* cubic CoH₃ [Pm-3m]: ML-r2SCAN Drude plasma energy ħΩ_p 4.80 eV
* NbMnRuRh [F-43m]: ML-r2SCAN Drude plasma energy ħΩ_p 2.68 eV